About these data: all values are estimated by a machine-learned model of the named method and are neither calculated nor measured. Some random noise has been added.

Estimated binding energy (positive if they attract) (between neutral defects) for the In-S pair (In_Si–Sᵢ) in Si (ML-predicted HSE): about 0.2 eV.
The ML-predicted HSE prediction for the binding energy for neutral defects (positive = bound) of a bromine substitutional neighboring a chlorine substitutional (Br(Si)–Cl(Si)) in diamond cubic Si (Fd-3m) is 2.6 eV.
For a pair made of substitutional barium and substitutional molybdenum in diamond cubic Si (Fd-3m, cubic), ML-predicted HSE gives the binding energy (positive if they attract) (between neutral defects) as 2.37 eV.
Q: What is the ML-predicted HSE binding energy (positive if they attract) (between neutral defects) for a Nb–B defect pair (Nb_i–B_Ge) in diamond-cubic Ge? A: 1.8 eV.
For the binding energy (positive if they attract) (between neutral defects) of a F-for-Si substitution neighboring a Ni interstitial in zinc-blende Si0.5Ge0.5 (F-43m, cubic, ordered alloy), ML-predicted HSE yields 2.03 eV.
For a system consisting of the defect in germanium made by adding one Ta atom in an interstitial position to the vacancy-centred SiV cluster (remark: all defects neutral), the ML-predicted HSE incremental interstitial binding energy is 3.82 eV.
Evaluating the binding energy of the added interstitial for the N2V complex in diamond cubic Si (Fd-3m) after capturing a single Sc interstitial (remark: all defects neutral) with ML-predicted HSE gives about 3.87 eV.
The entry for the Au_i defect added to a vacant site bordered by four P in substitutional positions in diamond-cubic Ge (Fd-3m) records the ML-predicted HSE interstitial binding energy (relative to the existing neutral cluster and a distant neutral interstitial, positive if bound) as 3.78 eV.
Based on ML-predicted HSE, the pairing energy (> 0 is attractive) for neutral defects for Bi on Ge's site next to Ru on Si's site in zinc-blende SiGe (F-43m, an ordered alloy) is estimated at 1.54 eV.
The binding energy (positive if they attract) (between neutral defects) obtained with ML-predicted HSE for As on Ge's site next to interstitial O in zinc-blende SiGe (F-43m, an ordered alloy) is 0.8 eV.
Within ML-predicted HSE, the binding energy (positive if they attract) (between neutral defects) for the complex formed by Li in an interstitial position and vanadium in an interstitial position in zinc blende Si0.5Ge0.5 (long-range-ordered alloy) comes to about 1.26 eV.
Based on ML-predicted HSE, the association energy (neutral pair from neutral constituents, positive means attraction) for the Pt–Mn complex (Pt_Si–Mn_i) in silicon is estimated at 1.9 eV.
The predicted interstitial detachment energy (cost of moving the added interstitial far from the cluster, all species neutral) for diamond-cubic Ge (Fd-3m) containing one Pt atom in an interstitial position attached to a single PV defect, using ML-predicted HSE, is 4.0 eV.
The ML-predicted HSE data give the binding energy (neutral pair from neutral constituents, positive = bound) for Ag_i–Cr_i in diamond cubic Si (Fd-3m, no. 227) as about 0.8 eV.
Note on the complex formed by magnesium replacing germanium and chromium replacing silicon in zinc-blende Si0.5Ge0.5 (compositionally ordered alloy): pairing energy for neutral pair from neutral constituents (energy released on pairing) with ML-predicted HSE is 1.3 eV.
